# A fitted model's guesses for real and hypothetical materials

* tetragonal ScMn4Ga8(001) surface (space group I4/mmm, no. 139): ML-r2SCAN adsorption energy of F by r2SCAN -1.35 eV
* AgSbO (space group C2/m), (311) surface: ML-RPBE adsorption energy of O by RPBE 1.51 eV
* tetragonal Ta2BC2(001) surface (space group I4/mmm, no. 139): ML-r2SCAN adsorption energy of O by r2SCAN -0.44 eV
* monoclinic Co3Ir2(11-2) surface (space group C2/m, no. 12): ML-RPBE adsorption energy of O by RPBE 0.23 eV
* Ni5Al2N4 (space group Cmce), (100) surface: ML-RPBE adsorption energy of O by RPBE 0.57 eV
* YAuTe2 (space group Amm2), (211) surface: ML-r2SCAN adsorption energy of CO by r2SCAN -0.75 eV
* orthorhombic NaCo2Rh4(101) surface (space group Pnma, no. 62): an ML model of the study of adsorption in HSE06+D4 (starting from r²SCAN's structures) adsorption energy of O by HSE06+D4 -0.29 eV
* trigonal MnRe2O6(0001) surface (space group P-31m, no. 162): ML-r2SCAN adsorption energy of O by r2SCAN 1.39 eV
* tetragonal Ti2MnPd(101) surface (space group P4/mmm, no. 123): an ML model of the study of adsorption in HSE06 (starting from r²SCAN's structures) adsorption energy of S by HSE06 -3.34 eV
* Y4InS2 (space group Cmcm), (041) surface: an ML model of the study of adsorption in HSE06+D4 (starting from r²SCAN's structures) adsorption energy of CO by HSE06+D4 -2.84 eV
* monoclinic Y3NS(112) surface (space group C2/m, no. 12): an ML model of the study of adsorption in HSE06+D4 (starting from r²SCAN's structures) adsorption energy of H by HSE06+D4 -1.25 eV
* tetragonal La3Ga14Pb2(001) surface (space group I4/mmm, no. 139): an ML model of the study of adsorption in HSE06 (starting from r²SCAN+rVV10's structures) adsorption energy of CO by HSE06 -0.16 eV
* trigonal HfRh3Ir2(0001) surface (space group P-3m1, no. 164): an ML model of the study of adsorption in HSE06 (starting from r²SCAN's structures) adsorption energy of S by HSE06 -1.94 eV
* trigonal Sr2PtIn6(10-12) surface (space group P-3m1, no. 164): ML-r2SCAN adsorption energy of O by r2SCAN -0.72 eV
* BeGe (space group P-62m), (0001) surface: ML-RPBE adsorption energy of H by RPBE -0.15 eV
* La10Ga3Pb2Se5 (space group Pmn21), (010) surface: ML-RPBE adsorption energy of OH by RPBE -1.59 eV
* BiO (space group P21/m), (001) surface: ML-RPBE adsorption energy of N by RPBE 1.89 eV
* monoclinic HfScIn(20-1) surface (space group C2/m, no. 12): ML-r2SCAN adsorption energy of H by r2SCAN -1.07 eV
* Mg2MoIr5B2 (space group P-3), (01-12) surface: an ML model of the study of adsorption in HSE06 (starting from r²SCAN's structures) adsorption energy of H by HSE06 -1.14 eV
* AgInSe2 (space group Pna21), (120) surface: an ML model of the study of adsorption in HSE06 (starting from r²SCAN's structures) adsorption energy of S by HSE06 0.94 eV
* tetragonal LaAlN(001) surface (space group P4/nmm, no. 129): ML-r2SCAN adsorption energy of O by r2SCAN -2.12 eV
* hexagonal MgNb2N3(0001) surface (space group P63/mmc, no. 194): an ML model of the study of adsorption in HSE06+D4 (starting from r²SCAN's structures) adsorption energy of H by HSE06+D4 -1.00 eV
* CdAlAsS (space group R3m), (01-18) surface: an ML model of the study of adsorption in HSE06 (starting from r²SCAN+rVV10's structures) adsorption energy of S by HSE06 -0.03 eV
* MgP3 (space group R-3m), (0001) surface: an ML model of the study of adsorption in HSE06 (starting from r²SCAN+rVV10's structures) adsorption energy of CH3 by HSE06 0.53 eV